At the ML-r2SCAN+rVV10 level, Zn/Se site exchange in ZnSe (zinc selenide) (space group Pnma) (charge: 0) shows a formation energy of a close antisite pair of 5.33 eV.